Note: every value here is a machine-learned estimate of the named method's result; none was calculated or measured. Some random noise has been added.

The table lists the surrogate HSE06 binding energy (drop in energy from two distant neutral defects to one neutral pair) for the nearest-neighbour configuration of Ag occupying one Si site and the Ge monovacancy in SiGe, ordered as zinc blende (the real alloy is random) as 1.62 eV.
For a substitutional Ba atom in the first coordination shell of Mn on a host lattice site in silicon, surrogate HSE06 gives the binding energy (energy released when two neutral defects form a neutral pair) as 2.0 eV.
As for Al(001) bonded to Al-ended aluminium diboride-type AlB2(0001) with 8.6e14 Mn atoms per square centimetre in between (remark: this method has passed no lab check, and failed one on pairs that react), the relaxed separation work (lower of the values for leaving the impurity on the film or on the substrate) with surrogate r2SCAN+rVV10 comes out at 3.31 J/m2.
At the surrogate r2SCAN+rVV10 level, the relaxed work of separation for Si-ended CoSi(111) (FeSi structure) coated with Na(110), with C at 1.40 monolayer coverage at the boundary (remark: this method has passed no lab check, and failed one on pairs that react) is 1.04 J/m2.
[surrogate r2SCAN] The relaxed interfacial work of separation for Ga(010)/Sr-ended SrVO3(001) (cubic perovskite structure) with C impurities at 6.9e14 cm⁻² between film and substrate (remark: not checked against measurements) is about 0.6 J/m2.
According to surrogate HSE06, the pairwise binding energy for the nearest-neighbour configuration of Ga occupying one Si site and a single Au atom replacing Si in Si (remark: all defects neutral) equals 0.4 eV.
In the surrogate HSE06 description of the complex formed when an extra F atom between lattice sites joins the Al2V cluster in germanium (remark: all defects neutral), the interstitial-to-cluster binding energy is 3.4 eV.
For reference, the surrogate HSE06 interstitial trapping energy for Si (Fd-3m) containing an interstitial C atom attached to a monovacancy with four N substituted in its first shell (remark: all defects neutral) is about 1.5 eV.
For an interface between TiSi2 (C54) and SiGe(110) containing C at an interstitial site (remark: an idealized interface), surrogate r2SCAN gives the minimum segregation energy (interface minus semiconductor interior, at the most favourable site) as about -2.9 eV.
Using surrogate HSE06, we find that the pair dissociation energy (energy needed to split the neutral pair into isolated neutral defects) for the H adatom and Al on the Mo sublattice in adjacent positions in the monolayer MoS2 lattice is 1.83 eV.
Property: segregation energy (negative when the best interface site is more stable than a site inside the semiconductor); system: the O interstitial at the buried interface of Mo-covered Si(110) (remark: an idealized interface); surrogate r2SCAN value: -0.5 eV.
[surrogate r2SCAN] The film-substrate work of separation (including relaxation, with the impurity remaining on the surface where it is more stable) for Sc(0001)/B-ended aluminium diboride-type ZrB2(0001) with 9.9 atoms of B per square nanometre between film and substrate (remark: not checked against measurements) is 4.2 J/m2.
[surrogate HSE06] The pair binding energy for a defect pair in Si with Ti substituting for Si next to Zr on a host lattice site (remark: all defects neutral) is 2.3 eV.
Modelling the dopant-decorated vacancy TeGa2V in Ge (Fd-3m) with surrogate HSE06, one finds that the total binding energy (energy released on assembling the neutral cluster from isolated neutral defects) is 3.51 eV.
Evaluating the relaxed work of separation (impurity left on the energetically preferred surface) for Pt(111) on HfO2(001) (baddeleyite structure) with a sheet density of 1.3e15 Ti atoms per cm² trapped beneath the film (remark: not checked against measurements) with surrogate r2SCAN gives 2.4 J/m².
